Machine-learning estimates, not calculations

Pm-3m ScAl3(111) on P-6m2 WC(10-11) / ML-estimated r²SCAN+rVV10 / interface separation energy 3.65 J/m^2